crystal & space group & method & fraction of incident sunlight absorbed by an opaque specimen [%] \\
\hline
RhPt5In6 & Cmmm & ML-r2SCAN meta-GGA & 36 \\
rhombohedral Ca₆La₂Hf₂SiSn₄ & R3̄ & ML-r2SCAN meta-GGA & 54 \\
hexagonal Hf₃RhPd₂Ga₃ & P6̄ & ML-r2SCAN meta-GGA & 46 \\
monoclinic Ca₂Sc₃Rh₂ & C2/m & ML-r2SCAN meta-GGA & 45 \\
rhombohedral Sc₄Ru₂PdIn & R3̄m & ML-r2SCAN meta-GGA & 43 \\
orthorhombic NiPd₂As₂ & Ibam & ML-r2SCAN meta-GGA & 39 \\
tetragonal Sr₆Sn₂P & P4/m & ML-r2SCAN meta-GGA & 61 \\
orthorhombic Ni₈Pd₂Cu & Cmcm & ML-r2SCAN meta-GGA & 27 \\
rhombohedral Zr₂Mn₃Be₁₄ & R3̄m & ML-r2SCAN meta-GGA & 43 \\
ZrTaAl2GePd8 & Immm & ML-r2SCAN meta-GGA & 45 \\
tetragonal NbCo₈ & I4/mmm & ML-r2SCAN meta-GGA & 36 \\
ScMg2Rh5 & I4/mmm & ML-r2SCAN meta-GGA & 32 \\
Ca3Y6Ho2Mg12Ga3Si13 & R3 & ML-r2SCAN meta-GGA & 52 \\
orthorhombic La₂GaGe₃ & Pmm2 & ML-r2SCAN meta-GGA & 39 \\
tetragonal Y₂Ir₄CuTi₃ & P4̄m2 & ML-r2SCAN meta-GGA & 45 \\
orthorhombic BeCo₃Ge₈Ir₃ & Pmmm & ML-r2SCAN meta-GGA & 51 \\